Neural-network predictions for known or invented materials:

formula & space group & functional & cohesive energy per atom [eV/atom] \\
\hline
monoclinic ordered Sr₃In₀.₅Ga₁.₅ & P2₁/m, no. 11 & ML-DFT (r2SCAN) & 2.56 \\
tetragonal V₅MoSn₂ & P4̄m2, no. 115 & ML-DFT (r2SCAN) & 4.55 \\